Neural-network predictions for real and hypothetical materials (not calculations):

[ML-r²SCAN on a learned potential's paths] rhombohedral Cu2(AsO4)F (No. 160), F vacancy hopping, ion charge: -1, path: the easiest: migration barrier = 0.46 eV
[ML-r²SCAN+rVV10 on a learned potential's paths] cubic indium(III) arsenide (No. 216), As diffusing interstitially, path: the easiest: migration barrier = 0.34 eV
[ML-r²SCAN on a learned potential's paths] trigonal La6Ho2Ga6Au9 (No. 147), La vacancy hopping, path: the easiest: migration barrier = 1.48 eV
[ML-r²SCAN on a learned potential's paths] hexagonal strontium thioaluminate (No. 182), Sr diffusing interstitially, ion charge: 2, path: the easiest: migration barrier = 1.16 eV
[ML-r²SCAN on a learned potential's paths] hexagonal FeCoO3 (No. 194), Fe vacancy hopping, ion charge: 3, path: the easiest: migration barrier = 1.71 eV
[ML-HSE06 on a learned potential's paths] rhombohedral Sr2Zr7O16 (No. 148), Sr vacancy hopping, ion charge: 2, path: the easiest: migration barrier = 1.36 eV
[ML-r²SCAN on a learned potential's paths] LaNb3O9 (P21/m), La migration by the interstitial mechanism, charge: 3, path: the easiest: migration barrier = 3.54 eV
[ML-HSE06 on a learned potential's paths] KInS2 (I-42d), K migration by the interstitial mechanism, charge: 1, path: the easiest: migration barrier = 0.19 eV